ML-r2SCAN+U and HSE06 gives Ba7Cr6F34Mn (C2/m) a static k value of 8.6.
ML-DFT (r2SCAN) gives N4NiO4Tl (R3) a static k value of 9.3.
ML-DFT (r2SCAN) gives Mo3O12Rb2Ti (C2) a static k value of 10.4.
ML-DFT (r2SCAN) predicts that Cd9F14O2 (P-3) has a static k value of 9.4.